Estimates, from a fitted model

# ML-estimated bandgap [eV]; ML-estimated hardness [GPa]
RbGdAs4O12, 4.6, 4.74
CsTbTe2, 2.3, 1.29
YCuS3 [P42/mnm], 1.6, 2.81
K2Hg3Te4, 1.5, 0.67
SrLaCoS4, 1.5, 2.91
KLaTe2S6, 2.0, 1.46
Zn1.75Mg0.25SbN3, 1.9, 8.8
Sb2Se1.3S1.7, 1.4, 0.77